Machine-learning estimates for real and hypothetical materials (not calculations).

Compound, Symmetry, Method, Remark, Result
"Al0.5Ga0.5As–GaAs0.9375Sb0.0625 heterointerface, strained to Si0.75Ge0.25 (001)", -, ML-HSE06 + SOC, this method failed a lab check, hole barrier from the first layer into the second -0.41 eV
MnFe10CoB6, "P31m, No. 157", ML-r2SCAN, -, bulk modulus 210 GPa
GaAuIn4, "P4/mmm, No. 123", ML-r2SCAN, -, resistivity at 300 K 11.6 μΩ cm
Ni7InSi2(103) surface, "I4/mmm, No. 139", ML-r2SCAN, -, work function 4.57 eV
La2ScTaO7, "Imma, No. 74", ML-r2SCAN, -, hole mass 1.81 m_e
crystalline NbRu/amorphous HfO2 stack, -, ML-r2SCAN, a learned potential made the glass; this method failed a lab check, effective work function 4.07 eV
MgGa2GeP4, "I-42m, No. 121", ML-GW (G0W0@r²SCAN), -, estimated band gap 2.33 eV
Ba2Ac4Nb2Sb2Se7, "Cmmm, No. 65", ML-r²SCAN+rVV10, -, bulk modulus 57 GPa